Estimates for ideal, clean interfaces

ScAl₃ (110) (Pm-3m)/Ba₃V₂O₈ (0001) (R-3m) interface by ML-predicted r2SCAN+rVV10 (remark: this method failed a lab check: work of separation) -> work of separation 0.69 J/m²
NbRu (101) (P4/mmm)/YNiBi (100) (F-43m) interface by ML-predicted r2SCAN+rVV10 (remark: this method failed a lab check: work of separation) -> work of separation 2.88 J/m²
Fm-3m DyH2(111) on Fd-3m C(110) by ML-predicted r2SCAN+rVV10 (remark: this method failed a lab check: work of separation) -> work of separation 3.34 J/m²
Fm-3m Li2Te(111) on P42/mnm TiO2(101) by ML-predicted r2SCAN+rVV10 -> work of separation 0.53 J/m²
film of CoAl (110) on CuAl2-structured Ta₂Si (112) by ML-predicted r2SCAN+rVV10 (remark: this method has passed no lab check, and failed one on pairs that react) -> work of separation 3.78 J/m²
Pm-3m ScPt(110) on Pm-3n Nb3Au(110) by ML-predicted r2SCAN+rVV10 -> work of separation 3.39 J/m²
TaN (10-11) (P-6m2)/Ir₃Si (101) (I4/mcm) interface by ML-predicted r2SCAN+rVV10 -> work of separation 5.15 J/m²
LuPO₄ (100) (I4₁/amd)/TlErS₂ (0001) (R-3m) interface by ML-predicted r2SCAN+rVV10 -> work of separation 0.23 J/m²
P4/mmm NbRu(111) on P-62m SrAs(10-10) by ML-predicted r2SCAN+rVV10 (remark: this method failed a lab check: work of separation) -> work of separation 2.37 J/m²
Co₂MnSi (110) (Fm-3m)/LaRh (010) (Cmcm) interface by ML-predicted r2SCAN+rVV10 -> work of separation 2.53 J/m²
YI₃ (0001) (R-3)/GaP (100) (F-43m) interface by ML-predicted r2SCAN+rVV10 -> work of separation 0.27 J/m²
film of Re (0001) on HfO₂ (001) (baddeleyite type) by ML-predicted r2SCAN+rVV10 (remark: this method failed a lab check: a work of adhesion's change between two substrates) -> work of separation 1.6 J/m²
Ba₃As₂O₈ (0001) (R-3m)/ZnGa₂O₄ (111) (Fd-3m) interface by ML-predicted r2SCAN+rVV10 -> work of separation 1.89 J/m²
CaSnO₃ (100) (Pnma)/LiBr (100) (Fm-3m) interface by ML-predicted r2SCAN+rVV10 -> work of separation 0.62 J/m²
LaZn₅ (0001) (P6/mmm)/YbPd (111) (Pm-3m) interface by ML-predicted r2SCAN+rVV10 -> work of separation 2.97 J/m²
Er (0001) (P6₃/mmc)/Mo₂C (101) (Pbcn) interface by ML-predicted r2SCAN+rVV10 -> work of separation 4.09 J/m²